# Machine-learning estimates for possibly hypothetical materials

With ML-DFT-r2SCAN, we obtain for Sc6Ru7Ga16 (Fm-3m, no. 225) a Drude plasma frequency of 2.31 eV.